Within ML-r2SCAN with HSE06 band edges, NbRh3 deposited on AlN (10-10) (remark: this method failed a lab check) is found to have an electron barrier of 2.96 eV. Within ML-r2SCAN with HSE06 band edges, CaGe on 3C-SiC(001) (remark: this method failed a lab check) is found to have an electron barrier of 0.40 eV. RhGa on InAlAs2(110) was studied in ML-r2SCAN with HSE06 band edges (remark: this method failed a lab check), where its electron barrier equals 0.54 eV. WB2 deposited on Si (111), with interfacial Al was studied in ML-r2SCAN with HSE06 band edges (remark: this method failed a lab check), where its electron barrier equals 0.60 eV. MoIr deposited on InAlP2 (001) was studied in ML-r2SCAN with HSE06 band edges (remark: this method failed a lab check), where its electron barrier equals 1.07 eV. Co2B deposited on AlP (001) was studied in ML-r2SCAN with HSE06 band edges (remark: this method failed a lab check), where its electron barrier equals 0.74 eV. LuB2 deposited on In2AsP (001) was studied in ML-r2SCAN with HSE06 band edges (remark: this method failed a lab check), where its electron barrier equals -0.16 eV. Within ML-r2SCAN with HSE06 band edges, Hf2Au deposited on ZnO (000-1) (remark: this method failed a lab check) is found to have an electron barrier of -0.11 eV. ScZn deposited on β-Ga2O3 (001) was studied in ML-r2SCAN with HSE06 band edges (remark: this method failed a lab check), where its electron barrier equals -0.12 eV. Zr3Co on GaAs(001) was studied in ML-r2SCAN with HSE06 band edges (remark: this method failed a lab check), where its electron barrier equals 0.47 eV. Fe3Si deposited on AlP (001) was studied in ML-r2SCAN with HSE06 band edges (remark: this method failed a lab check), where its electron barrier equals 0.62 eV. Within ML-r2SCAN with HSE06 band edges, HfGe on AlGaN2(000-1) (remark: this method failed a lab check) is found to have an electron barrier of 1.68 eV. YRh5 deposited on c-BN (001) was studied in ML-r2SCAN with HSE06 band edges (remark: this method failed a lab check), where its electron barrier equals 3.83 eV. Within ML-r2SCAN with HSE06 band edges, HfIr3 deposited on GaAs (100) (remark: this method failed a lab check) is found to have an electron barrier of 0.56 eV. PdSi deposited on AlN (10-10) was studied in ML-r2SCAN with HSE06 band edges (remark: this method failed a lab check), where its electron barrier equals 2.55 eV. Within ML-r2SCAN with HSE06 band edges, MoNi3 deposited on Cd2SeTe (001) (remark: this method failed a lab check) is found to have an electron barrier of 0.12 eV.